Neural-network predictions for known or invented materials (not calculations):

| Crystal | Space group | Case | Theory | IP [eV] |
|---|---|---|---|---|
| Li2GeSeS2 | No. 44 | (100)-oriented surface | ML-r2SCAN+rVV10 | 5.95 |
| CuMg14HgO16 | No. 47 | (001)-oriented surface | ML-DFT-r2SCAN | 4.26 |
| copper(II) tantalate | No. 14 | (11-3)-oriented surface | ML-r2SCAN+U+rVV10 | 7.18 |
| Ca2ScF7 | P21/c | (101) surface | ML-DFT-r2SCAN | 8.87 |
| NaClO4·H2O | No. 15 | (100)-oriented surface | ML-DFT-r2SCAN | 7.86 |
| cubic zirconium oxysulfide | - | (201)-oriented surface | ML-DFT-r2SCAN | 6.50 |
| MgVSe2 | P4/mmm | (110) surface | ML-r2SCAN+rVV10 | 4.14 |
| Sr2Sc2O5 | No. 33 | (001)-oriented surface | ML-r2SCAN+U+rVV10 | 5.04 |